ML-r2SCAN predicts that SrCu3 (Pmmn) has a G-modulus of 23.8 GPa.
ML-r2SCAN gives CdTe3(103) surface (P4/nmm) a work function φ of 4.77 eV.
ML-HSE06 predicts that YBiCr2O8 (F222) has a high-frequency dielectric constant of 5.04.
ML-r2SCAN predicts that the (112) surface of SrWMnP2 (I-4m2) has a work function φ of 3.64 eV.
ML-r2SCAN predicts that Zr8Si3GeRh4 (P3m1) has an E_f of -0.88 eV atom⁻¹.
ML-r²SCANh predicts that HgMg4Ge5As10 (P1) has an εs of 12.8.
ML-r2SCAN gives BaTbCl5 (C2/c) a G-modulus of 17.6 GPa.
ML-r2SCAN gives the N–S antisite pair in Mg4As6N12S (I-43m) (charge: 0) an energy cost of swapping two nearby atoms of 4.21 eV.